formula & space group & system & theory & remark & result \\
\hline
Ta4InC2As & P-6m2 & - & ML-r²SCAN & - & energy of formation -0.55 eV/atom \\
LiCe2N3 & Immm & - & ML-r²SCAN & - & estimated band gap 1.16 eV \\
Mo & - & dilute Mn dopant & ML-r²SCAN & - & heat of solution from its element 0.24 eV \\
CeTh3O8(10-14) surface & R-3m & - & ML-r²SCAN & - & ionization energy 6.08 eV \\
Ti & Pm-3n & dilute Cu dopant & ML-r²SCAN & - & heat of solution from its element 0.10 eV \\
Li6AlSi3Se13 & C2/m & - & ML-r²SCAN & - & shear modulus 11.6 GPa \\
Y2Co3Si & P6_3/mmc & - & ML-r²SCAN & without LO-TO splitting & top optical phonon 307 cm-1 \\
Sr3V2O8(01-12) surface & R-3 & - & ML-r²SCAN & - & adsorption energy of O by r2SCAN 2.62 eV \\